Surrogate-model predictions

ML-estimated HSE06 run on HfO2 in Pca21, one As atom in place of a host O atom adjacent to a single Ca atom replacing Hf (remark: shallow levels aren't counted) finished: ε(+5/+3) above the valence band maximum = 1.37 eV